ML-r2SCAN+rVV10 predicts that amorphous germanium-silicon-tellurium (31 at.% Ge, 27 at.% Si and 42 at.% Te) (remark: a learned potential made the glass) has an energy of formation ΔEf of 0.10 eV per atom.

ML-r2SCAN+rVV10 gives amorphous Al₁₅.₇Ta₁₁.₂Hf₇.₂O₆₅.₉ (remark: a learned potential made the glass) an energy of formation ΔEf of -3.25 eV per atom.

ML-r2SCAN+rVV10 gives amorphous arsenic-tellurium-selenium (8 at.% As, 81 at.% Te and 11 at.% Se) (remark: a learned potential made the glass) an energy of formation ΔEf of 0.12 eV per atom.

ML-r2SCAN+rVV10 gives amorphous Ta₁₉.₆Y₈.₃Al₆.₅O₅₄.₅N₁₁.₂ (remark: a learned potential made the glass) an energy of formation ΔEf of -2.96 eV per atom.

ML-r2SCAN+rVV10 predicts that amorphous Ge27S57Te16 (remark: a learned potential made the glass) has an energy of formation ΔEf of -0.19 eV per atom.

ML-r2SCAN+rVV10 predicts that amorphous Mg₃₂.₇Si₁₃.₃O₄₃.₂N₁₀.₈ (remark: a learned potential made the glass) has an energy of formation ΔEf of -2.57 eV per atom.

ML-r2SCAN+rVV10 gives amorphous SiN₀.₈₁₈ (density 2.236 g/cm³) (remark: a learned potential made the glass) an energy of formation ΔEf of -0.65 eV per atom.

ML-r2SCAN+rVV10 gives amorphous Ge₁₂.₉Si₁₀.₄In₉.₄Zn₃.₂O₆₄ (remark: a learned potential made the glass) an energy of formation ΔEf of -2.09 eV per atom.